Surrogate-model predictions

| compound | theory | remark | ideal work of separation [J m⁻²] |
|---|---|---|---|
| I4/mmm SrGa4(112) on Pnma YCuS2(100) | surrogate r2SCAN+rVV10 | this method failed a lab check: work of separation | 0.67 |